Surrogate-model predictions

With estimated r²SCAN+rVV10, we obtain for Ti(0001) on a Cs₂TeBr₆(111) substrate (remark: this method failed a lab check: work of separation) a work of separation of 1.8 J/m². With estimated r²SCAN+rVV10, we obtain for R-3m Ti8C5(01-12) on Fd-3m TiW(110) [bcc (110)] a work of separation of 3.9 J/m². With estimated r²SCAN+rVV10, we obtain for Zr₃Te(110) on a Ni₃B(010) substrate a work of separation of 5.3 J/m². Calculations on ZnAl₂Te₄(100) on an AlAs(110) substrate with estimated r²SCAN+rVV10 yield a work of separation of 0.3 J/m². With estimated r²SCAN+rVV10, we obtain for Mo₅Ge₃(100) on a ZnO₂H₂(101) substrate (remark: this method failed a lab check: work of separation) a work of separation of 1.3 J/m². Calculations on Ti₃AlC(110) on an Al(111) substrate with estimated r²SCAN+rVV10 yield a work of separation of 3.6 J/m². With estimated r²SCAN+rVV10, we obtain for Nb₃Te₄(10-10) on a TmMg(100) substrate a work of separation of 2.2 J/m². With estimated r²SCAN+rVV10, we obtain for Immm RbO(001) on I41/amd Mg2NF(001) a work of separation of 0.3 J/m². Calculations on I-4 Ni3P(110) on F-43m AlSb(100) with estimated r²SCAN+rVV10 (remark: this method failed a lab check: work of separation) yield a work of separation of 1.8 J/m². Calculations on Tm(0001) on a ScSb(100) substrate with estimated r²SCAN+rVV10 yield a work of separation of 2.1 J/m². With estimated r²SCAN+rVV10, we obtain for HfRu(111) on a HfN(100) substrate a work of separation of 3.4 J/m². With estimated r²SCAN+rVV10, we obtain for LaRhO₃(001) on a K₂Te(110) substrate a work of separation of 0.9 J/m².